Machine-learning estimates, not calculations

| Formula | Case | Method | Remark | (3-/-) charge transition level above the VBM [eV] |
|---|---|---|---|---|
| corundum (aluminum oxide) | F$_{\mathrm{O}}$–B$_{\mathrm{Al}}$ center | surrogate HSE06 hybrid DFT | shallow levels aren't counted | 7.68 |